Estimates, from a fitted model

Columns: ML-estimated thermal conductivity λ [W/m·K]; ML-estimated Debye temperature θ_D [K]; ML-estimated Young modulus [GPa]; ML-estimated bulk modulus [gigapascals]
PrSbRu, 7.4, 251, 114, 102
V6Ga2Ru3C3O30, 2.21, 399, 82, 57
TbHg₂, 18.5, 185, 86, 72
HgAs₂Sn, 2.86, 202, 62, 60
GaH₁₂O₅F₅, 1.66, 355, 31.1, 20.9
Sm₂PbI₈, 0.391, 111, 20.1, 15.3
KTc₃BrCl₁₂, 0.89, 165, 18.5, 14.6
RbYb(WO₄)₂ [C2/c, no. 15], 3.04, 337, 131, 108